Predictions of a model fitted to DFT (not first-principles results):

compound; symmetry; case; theory; remark; result
AlAgSn7Ir4Se10; I4/m; -; ML-r2SCAN and r2SCAN+rVV10; -; electronic permittivity 16
orthorhombic ordered GeSe₀.₇₅S₀.₂₅; No. 31; sulfur-on-germanium antisite (S_Ge), growth conditions most conducive to defect formation; ML-r2SCAN+rVV10 with HSE06 band edges; further charges may be stable; formation energy with Fermi level in mid gap 1.1 eV
rhombohedral BSb (boron antimonide); No. 161; temperature: 300; ML-r2SCAN+rVV10; -; mean lattice thermal conductivity with one isotope of each element at 300 K by the Boltzmann equation in r2SCAN 200 W/(m K)
hexagonal Ga1 Ge1 Ti4(201); No. 187; -; ML-r2SCAN meta-GGA; -; surface energy 2.0 J/m2
I-42d CaGeN2(110) on C2/c BiO2(100); -; -; ML-r2SCAN+rVV10 with HSE06 band edges; -; valence offset (film less substrate) 1.3 eV
Cd5SeS4; I-4; (210) surface; ML-r2SCAN+rVV10; -; ionization potential 6.2 eV
monoclinic CdZrO₃ (cadmium zirconate); No. 15; -; ML-r2SCAN meta-GGA; -; electronic permittivity by r2SCAN 4.3
P63/mmc Mg(0001) on I-42d AgInTe2(110); -; -; ML-r2SCAN+rVV10 with HSE06 band edges; this method failed a lab check; electron barrier 0.0 eV
Ba4CaFe2Se6S2; P-4m2; -; ML-r2SCAN meta-GGA; -; electron effective mass 7 m_e
rhombohedral C3 N3 O7 Rh4 Sc8(0001); No. 166; -; ML-r2SCAN meta-GGA; -; work function 6.2 eV
I4/mcm Mo5Si3(101) on P-4m2 Ga2AsP(100) [zincblende (110)]; -; -; ML-r2SCAN+rVV10; this method failed a lab check; work of separation 2.5 J/m²
Hf3Ru4Sn; Pmmm; (011) surface; ML-r2SCAN meta-GGA; -; surface energy 2.5 J/m2